Hf in Rh at 550 K
functional: ML-DFT (r2SCAN)
free energy of segregation to grain boundaries: -0.36 eV

Br in Rh at 850 K
functional: ML-DFT (r2SCAN)
free energy of segregation to grain boundaries: -1.35 eV

I in the W matrix (T = 550 K)
functional: ML-DFT (r2SCAN)
free energy of segregation to grain boundaries: -2.37 eV

Mg impurity in HCP Co at T = 700 K
functional: ML-DFT (r2SCAN)
free energy of segregation to grain boundaries: -0.46 eV

I in the Ru matrix (T = 400 K)
functional: ML-DFT (r2SCAN)
free energy of segregation to grain boundaries: -1.48 eV

H in Cu at 800 K
functional: ML-DFT (r2SCAN)
free energy of segregation to grain boundaries: -0.20 eV

Sb in the W matrix (T = 650 K)
functional: ML-DFT (r2SCAN)
free energy of segregation to grain boundaries: -1.83 eV

F in the Mo matrix (T = 700 K)
functional: ML-DFT (r2SCAN)
free energy of segregation to grain boundaries: -2.67 eV

Tc in the Ni matrix (T = 400 K)
functional: ML-DFT (r2SCAN)
free energy of segregation to grain boundaries: -0.23 eV

Sc in the Cu matrix (T = 650 K)
functional: ML-DFT (r2SCAN)
free energy of segregation to grain boundaries: -0.81 eV

Si impurity in HCP Co at T = 450 K
functional: ML-DFT (r2SCAN)
free energy of segregation to grain boundaries: -0.27 eV

Au in the Cu matrix (T = 500 K)
functional: ML-DFT (r2SCAN)
free energy of segregation to grain boundaries: -0.33 eV

Al in the Pd matrix (T = 600 K)
functional: ML-DFT (r2SCAN)
free energy of segregation to grain boundaries: -0.17 eV

Rh in Ru at 450 K
functional: ML-DFT (r2SCAN)
free energy of segregation to grain boundaries: -0.19 eV

Mn in Pd at 850 K
functional: ML-DFT (r2SCAN)
free energy of segregation to grain boundaries: -0.01 eV

Mg in the Mo matrix (T = 650 K)
functional: ML-DFT (r2SCAN)
free energy of segregation to grain boundaries: -0.51 eV

Se impurity in HCP Co at T = 800 K
functional: ML-DFT (r2SCAN)
free energy of segregation to grain boundaries: -0.70 eV

Ba in the Cu matrix (T = 750 K)
functional: ML-DFT (r2SCAN)
free energy of segregation to grain boundaries: -2.28 eV

Ga in Rh at 900 K
functional: ML-DFT (r2SCAN)
free energy of segregation to grain boundaries: -0.32 eV

P in Cu at 550 K
functional: ML-DFT (r2SCAN)
free energy of segregation to grain boundaries: -0.87 eV

Ti in the Au matrix (T = 600 K)
functional: ML-DFT (r2SCAN)
free energy of segregation to grain boundaries: -0.13 eV

In in the Ru matrix (T = 500 K)
functional: ML-DFT (r2SCAN)
free energy of segregation to grain boundaries: -0.75 eV

N in the Cu matrix (T = 400 K)
functional: ML-DFT (r2SCAN)
free energy of segregation to grain boundaries: -0.68 eV

I in the Ir matrix (T = 600 K)
functional: ML-DFT (r2SCAN)
free energy of segregation to grain boundaries: -1.80 eV

F in Cu at 500 K
functional: ML-DFT (r2SCAN)
free energy of segregation to grain boundaries: -0.97 eV

Sb in the Ni matrix (T = 550 K)
functional: ML-DFT (r2SCAN)
free energy of segregation to grain boundaries: -0.74 eV

Cd in Cu at 850 K
functional: ML-DFT (r2SCAN)
free energy of segregation to grain boundaries: -0.49 eV

Mg in the Ag matrix (T = 600 K)
functional: ML-DFT (r2SCAN)
free energy of segregation to grain boundaries: -0.14 eV

Zr in the Ni matrix (T = 650 K)
functional: ML-DFT (r2SCAN)
free energy of segregation to grain boundaries: -1.13 eV

Te in the Ru matrix (T = 600 K)
functional: ML-DFT (r2SCAN)
free energy of segregation to grain boundaries: -1.02 eV

N in the W matrix (T = 750 K)
functional: ML-DFT (r2SCAN)
free energy of segregation to grain boundaries: -2.80 eV

Nb in the Mo matrix (T = 600 K)
functional: ML-DFT (r2SCAN)
free energy of segregation to grain boundaries: -0.13 eV